Approximate values: calculated results with some random noise added.

Result for diffusion of interstitial Mn in hafnium silicate (I4₁/amd, zircon-type, net charge 0, unpaired electrons: 3), approximate r2SCAN level, migration barrier ΔEm in all three dimensions (upper limit): about 2.30 eV.
When diffusion of interstitial Ge in gallium oxide (C2/m, β-phase, net charge +4) (remark: In r2SCAN a form with the displaced host atom further from the guest, or the host further rearranged, lies up to 0.1 eV below the lowest compact form) is treated with approximate r2SCAN, the migration barrier ΔEm in all three dimensions (upper limit) is 2.87 eV.
The approximate r2SCAN migration barrier ΔEm in all three dimensions (upper limit) for N migration by the interstitial mechanism in InGaZnO4 (P2/m, ordered crystalline, charge -1) is about 2.7 eV.
In this work, the migration barrier ΔEm in all three dimensions (upper limit) for diffusion of interstitial Zn in carbon (Fd-3m, diamond-cubic, net charge 0) (remark: At the lowest form the closed shell isn't the lowest electronic state; In r2SCAN, at the lowest form, the triplet lies only -0.04 eV from the closed shell before it relaxes, and no path was calculated in it) at the approximate r2SCAN level is about 2.0 eV.
Evaluating the migration barrier ΔEm in all three dimensions (upper limit) for diffusion of interstitial F in tungsten diselenide (P6₃/mmc, bulk 2H, singly negative) (remark: r2SCAN's barrier changed by -0.10 eV from the smaller supercell to the larger, so it may not be converged in the cell's size) with approximate r2SCAN gives 4.08 eV.
Within the approximate r2SCAN approximation, the migration barrier ΔEm in all three dimensions (upper limit) for V_O-mediated Cl_O diffusion in zirconia (P2₁/c, monoclinic, singly positive) (remark: At the highest saddle the closed shell isn't the lowest electronic state) takes the value about 2.71 eV.
With the approximate r2SCAN functional, the migration barrier ΔEm in all three dimensions (upper limit) for diffusion of interstitial P in hafnium oxide (P2₁/c, monoclinic, net charge +5) works out to about 3.64 eV.
For the migration barrier ΔEm in all three dimensions (upper limit) of V_Al-mediated Si_Al diffusion in alumina (C2/m, θ-phase, doubly negative), approximate r2SCAN yields 3.62 eV.
The upper bound on the migration barrier in the (0 0 1) plane for Ta migration by the interstitial mechanism in InGaZnO4 (P2/m, ordered crystalline, charge +5) (remark: The r2SCAN search in the smaller supercell gave a path whose top lies 0.4 eV above this path's highest saddle in that same cell; In r2SCAN a form with the displaced host atom further from the guest, or the host further rearranged, lies up to 1.2 eV below the lowest compact form), according to approximate r2SCAN, is 1.4 eV.
Q: What is the approximate r2SCAN migration barrier ΔEm in all three dimensions (upper limit) for diffusion of interstitial Be in zinc oxide (doubly positive)? A: about 1.20 eV.
The approximate r2SCAN number for the migration barrier ΔEm in all three dimensions (upper limit) of Hf migration by the vacancy mechanism in ZrO2 (P21/c, monoclinic, on Zr's site, paired with a vacancy of Zr, charge -4) is about 3.68 eV.
